Approximate values from a learned model for known or invented materials

Calculations on an O interstitial defect (Oᵢ) in Ag₂GeSSe₂ (space group Cmc2₁) with an ML model of the study of a defect (r2SCAN+rVV10, against HSE06's band edges) (remark: further charges may be stable) yield a defect's formation energy in mid-gap, under the growth that favours it of 1.4 eV.